Neural-network predictions for real and hypothetical materials (not calculations):

We ran an ML model of a dielectric-dependent hybrid+SOC on the CaSn0.25Ti0.75O3–KNbO3 heterointerface grown on CaSn0.25Ti0.75O3(001) (remark: this method failed a lab check) and found that its electron barrier from the first layer into the second is -1.1 eV. When La0.5Bi0.5Sc0.5In0.5O3/Sr0.5Ca0.5HfO3 on KTaO3(001) is calculated with an ML model of a dielectric-dependent hybrid+SOC (remark: this method failed a lab check), the electron barrier from the first layer into the second is 1.2 eV. We ran ML-r2SCAN meta-GGA on Y2Sc14CoGe7P24 (P63mc) and found that its bulk modulus is 94 GPa. We ran ML-r2SCAN meta-GGA on ThCo2Ge2 (I4/mmm) (remark: without LO-TO splitting) and found that its top optical phonon is 267 cm-1. We ran ML-r2SCAN+rVV10 on the (-221) face of YZnSb2CF19 (P-1) and found that its ionization energy is 10.2 eV. We ran ML-r2SCAN+rVV10 on VIn3Cu6Ge6P14 (P3m1) and found that its shear modulus is 45 GPa. When the (210) face of Er3AlN (Pm-3m) is calculated with ML-r2SCAN meta-GGA, the adsorption energy of CO by r2SCAN is -2.8 eV. We ran ML-r2SCAN with HSE06's shift on glassy silicon zirconium yttrium oxynitride (Zr/(Si+Zr+Y) = 0.25, Y/(Si+Zr+Y) = 0.1, N/(N+O) = 0.14) (remark: a learned potential made the glass; this method failed a lab check) and found that its estimated Tauc gap is 4.7 eV. When TiSnO4 (P-421m) is calculated with an ML model of an optimally tuned hybrid with spin-orbit coupling, the estimated band gap is 3.9 eV. When C12H12I2GaN (P21) is calculated with ML-r2SCAN+rVV10, the mean electron mass is 6 m_e. When Y4Mn28Al21Ga3Bi8 (C2) is calculated with ML-r2SCAN, quasi-harmonic to first order, the mean linear thermal expansion at 300 K by r2SCAN is 14 10⁻⁶/K. When Ir solute in Ru at 500 K is calculated with ML-r2SCAN meta-GGA, the free energy of segregation to grain boundaries is -0.2 eV. We ran ML-r2SCAN+rVV10 on Gd2GeBi5OsPt3 (Cm) and found that its energy of formation is -0.5 eV/atom. When the (102) face of magnesium selenite (Pnma) is calculated with an ML model of the study of adsorption in HSE06 (starting from r2SCAN's structures), the adsorption energy of H by HSE06 is 1.1 eV. We ran ML-r2SCAN+U on KV3Si6O17 (Cm) and found that its bulk modulus is 62 GPa. When InSn5Te6 (C2/m) is calculated with ML-r2SCAN+rVV10, the energy of formation is -0.3 eV/atom. When Nd4TeSe5 (P21/m) is calculated with ML-r2SCAN+rVV10 (remark: without LO-TO splitting), the top optical phonon is 202 cm-1. When Y2Rh3Ga (R-3m) is calculated with ML-r2SCAN meta-GGA, the shear modulus is 53 GPa. When Ca and V on each other's sites in Ca5V4O15 (P-3m1) (charge: 0) is calculated with ML-r2SCAN meta-GGA, the energy to exchange two nearby atoms is 3.4 eV. We ran ML-r2SCAN meta-GGA on the interface between Ag3Al and a-HfO2, with 7 O/nm² at the interface (remark: a learned potential made the glass) and found that its unrelaxed work of separation is 4.2 J/m². When the (10-10) face of TaMnMoN2 (R3m) is calculated with ML-r2SCAN meta-GGA, the adsorption energy of CO by r2SCAN is -2.2 eV. When Ga2ScAsSe3 (Cm) is calculated with ML-r2SCAN+rVV10, the bulk modulus is 47 GPa. When O-site Bi (Bi(O)) in SrVO2(SeO3)F (Pbca) is calculated with ML-HSE06 hybrid DFT (remark: further charges may be stable), the transition level above valence band (+1/0) is 2.9 eV. When amorphous Si49Y42Al9 oxynitride with 24% N is calculated with ML-r2SCAN meta-GGA (remark: a learned potential made the glass), the formation energy is -2.8 eV/atom. When FeRhO2(SO4) (C222) is calculated with ML-r2SCAN+U, the mean electron mass is 5 m_e. We ran ML-r2SCAN meta-GGA on a-Se0.69Si0.21Ge0.1 (remark: a learned potential made the glass) and found that its static dielectric constant is 6.3. We ran ML-r2SCAN+rVV10 with HSE06 band edges on RbCaF3(100)/ScN(100) and found that its valence offset (film less substrate) is -5.8 eV. When bilayer Nb2SiI4 is calculated with ML-r2SCAN+rVV10 (remark: this method failed a lab check), the work of separation is 0.25 J/m². When amorphous Mo52W48 oxide is calculated with ML-r2SCAN with HSE06's shift (remark: a learned potential made the glass; this method failed a lab check), the estimated Tauc gap is 3.9 eV. When N on S's site in IrSbS (Pbca) (in the growth that favours it most) is calculated with ML-r2SCAN with HSE06 band edges (remark: further charges may be stable), the formation energy with Fermi level in mid gap is 3.1 eV. When Ta3NbMo4 (Pmmm) is calculated with ML-r2SCAN meta-GGA, the estimated band gap is 0.0 eV. We ran ML-r2SCAN meta-GGA on Mg15Ta2Ti10Sb3Au6 (I4/mcm) and found that its plasma frequency is 1.9 eV.